Crystal; Space group; Method; Modulus of rigidity [GPa]
Li3P11; R3; ML-r2SCAN+rVV10; 13.5
Zn5Cd; C2/m, #12; ML-LDA; 25.9
MnGeIrPd; I-4m2, #119; ML-r2SCAN; 56
In2Al3O8; C2/m, #12; ML-r2SCAN; 69
La3GaP4; Pnma, #62; ML-r2SCAN; 38.5
Y2Ni3Sn5; Cmc2_1, #36; ML-r2SCAN; 46.3
Ba2CrNbO6; Fm-3m, #225; ML-r2SCAN+U; 109
Ti2Nb8Re; P6_3/mmc, #194; ML-r2SCAN; 41.7
C10H10N5O6V; P-1, #2; ML-r2SCAN+rVV10; 8.7
strontium iodate (Sr(IO3)2); P2_1/c, #14; ML-r2SCAN+rVV10; 21.0
Gd(CN2)F; Pnma, #62; ML-r2SCAN; 37.7
NiSnN2; I-42d, #122; ML-r2SCAN; 49
Y3Ti8Zn5Pd7; Pmmn, #59; ML-r2SCAN; 42.8
Li2Co(SO4)2; P-1, #2; ML-r2SCAN+U+rVV10; 29.7
TeAs7; P21/c; ML-r2SCAN+rVV10; 13.9
Zr3MoLi4; Im-3m, #229; ML-r2SCAN; 22.9